Estimates, from a fitted model

For each compound: ML-estimated shear modulus G [GPa]; ML-estimated Debye temperature [K]; ML-estimated thermal conductivity [W/(m K)]; ML-estimated atomic volume [Å³]
SbSi2 36.0, 323, 15, 23
MoBaGeO5 (C2/c) 46.3, 387, 3.2, 14.4
TaSi0.0792C0.9108 (Fm-3m) 197, 544, 26, 11.3
SrKSb 14.9, 201, 1.4, 38
Al2Gd2SrSe7 24.1, 229, 0.68, 26
SnBaN2 40.6, 308, 6.3, 18.1
LiCuP2.85As0.15O9 33.4, 458, 2.9, 11.5
Ni2Sn (Fm-3m) 48.4, 301, 31, 13.5